Approximate values: calculated results with some random noise added.

The table lists the approximate HSE06 hybrid DFT E_seg (relative to bulk GaAs) for the GaAs/Ge(001) heterojunction with Cu incorporated interstitially at the interface (1.55×10¹⁴ cm⁻²) (remark: another sort of site lies lower) as -0.37 eV.
If approximate r²SCAN+rVV10 with HSE06 band edges is used for a WSTe/zirconium disulfide van der Waals heterostructure (remark: unreliable, as it has next to no gap; this method failed a lab check: barrier for holes), the resulting valence-band edge of ZrS2 above that of WSTe is -1.84 eV.
With the approximate r²SCAN (Ansatz, on a learned potential's structure, grain ang: 15, mesh ang: 50, relaxed ang: 10) functional, the segregation energy per defect for a Σ3(111) grain boundary in Cu with substitutional O at the tight site (7-fold supercell) works out to about 0.69 eV.
What does approximate PBE0 give for the metastable (+2/+1) level relative to the valence band maximum of Mg_{Si}-S_{O} in quartz (silicon(IV) oxide) (P3221) (remark: Mg_Si–S_O(+1) may not be converged)? about 2.9 eV.
Approximate dielectric-dependent hybrid with spin–orbit coupling puts the conduction-band edge of β-Al0.5In0.5GaO3 above that of β-Al0.25In0.25Ga1.5O3 for the β-Al0.25In0.25Ga1.5O3/β-AlxIn1−xGaO3 (x = 0.5) heterojunction, (−201) orientation, at the in-plane lattice constant of β-Al0.5In0.5GaO3 at about 0.4 eV.
Next is Br as an interstitial at the interface of Si0.5Ge0.5 on Si(110) (1.19×10¹⁴ per cm²) (remark: another sort of site lies lower; the alloy is an ordered stand-in), where approximate r2SCAN meta-GGA puts the interface segregation energy E_seg with respect to bulk Si at -0.2 eV.
For iron incorporated on aluminum, gallium or indium sites at the interface between In0.5Al0.5P and the In0.5Ga0.5P(001) substrate (1.55×10¹⁴ cm⁻²), the approximate HSE06 hybrid DFT E_seg (relative to bulk In0.5Al0.5P) is -0.08 eV.
Method: approximate HSE06 hybrid DFT; property: (−2/−3) level's depth below the conduction band minimum; structure: Ga_{Zr}-V_{O} in monoclinic zirconium(IV) oxide (P21/c); value: 0.16 eV.
